Estimated by a model fitted to DFT

R3m MoS2(0001) on Fm-3m Li2Se(111) was studied in ML-estimated r²SCAN+rVV10, where its ideal work of separation equals 0.27 J m⁻². Within ML-estimated r²SCAN+rVV10, Cmmm Nb5B6(010) on Fm-3m TiC(100) is found to have an ideal work of separation of 3.68 J m⁻². Pnnm NiSb2(010) on Fd-3m C(111) was studied in ML-estimated r²SCAN+rVV10 (remark: this method failed a lab check: work of separation), where its ideal work of separation equals 2.46 J m⁻². MgCu2-type HfMo$_{2}$ (111) on hexagonal TaB$_{2}$ (10$\bar{1}$2) was studied in ML-estimated r²SCAN+rVV10, where its ideal work of separation equals 4.71 J m⁻². Within ML-estimated r²SCAN+rVV10, tetragonal SrTiN$_{2}$ (001) on tetragonal WO$_{3}$ (001) is found to have an ideal work of separation of 0.95 J m⁻². FeSi-type PdGa (111) on face-centered cubic Pb (100) was studied in ML-estimated r²SCAN+rVV10, where its ideal work of separation equals 1.92 J m⁻². orthorhombic Cr$_{3}$C$_{2}$ (001) on rhombohedral NaNO$_{3}$ (10$\bar{1}$4) was studied in ML-estimated r²SCAN+rVV10 (remark: this method failed a lab check: work of separation), where its ideal work of separation equals 1.77 J m⁻². Within ML-estimated r²SCAN+rVV10, β-BiF$_{3}$ (010) on rhombohedral KLaTe$_{2}$ (01$\bar{1}$2) is found to have an ideal work of separation of 0.87 J m⁻². Within ML-estimated r²SCAN+rVV10, a Pt (001)/Ti-terminated Ti$_{3}$SiC$_{2}$ (0001) stack (remark: this method has passed no lab check, and failed one on pairs that react) is found to have an ideal work of separation of 6.78 J m⁻². Within ML-estimated r²SCAN+rVV10, FeB-type TiB (001) on cubic ZnSe$_{2}$ (110) (remark: this method failed a lab check: work of separation) is found to have an ideal work of separation of 3.35 J m⁻². Within ML-estimated r²SCAN+rVV10, MAX-phase Ti$_{2}$GaN (0001) on t-HfO$_{2}$ (001) (remark: this method failed a lab check: work of separation) is found to have an ideal work of separation of 3.18 J m⁻². a Mo (110)/TiAl-terminated Ti$_{3}$AlC (111) stack was studied in ML-estimated r²SCAN+rVV10 (remark: this method has passed no lab check, and failed one on pairs that react), where its ideal work of separation equals 5.24 J m⁻². body-centered cubic Na (110) on trigonal Er$_{2}$O$_{2}$Se (0001) was studied in ML-estimated r²SCAN+rVV10 (remark: this method failed a lab check: work of separation), where its ideal work of separation equals 0.76 J m⁻². Within ML-estimated r²SCAN+rVV10, CrSi2-type NbGe$_{2}$ (10$\bar{1}$0) on cubic Lu$_{2}$Ti$_{2}$O$_{7}$ (110) (remark: this method failed a lab check: work of separation) is found to have an ideal work of separation of 1.48 J m⁻². cubic Mo$_{3}$Ge (110) on rhombohedral Ga$_{2}$O$_{3}$ (01$\bar{1}$2) was studied in ML-estimated r²SCAN+rVV10 (remark: this method failed a lab check: work of separation), where its ideal work of separation equals 2.6 J m⁻². zinc-blende BN (110) on tetragonal CsAuCl$_{3}$ (001) was studied in ML-estimated r²SCAN+rVV10, where its ideal work of separation equals 0.22 J m⁻².